Estimates, from a fitted model

ML-estimated hardness [GPa]
iodine(III) oxide (P2₁/m, #11) is 2.9
Mo2GaGe is 6.6
Cu₀.₈Au₀.₂ (Fm3̄m, #225) is 3.5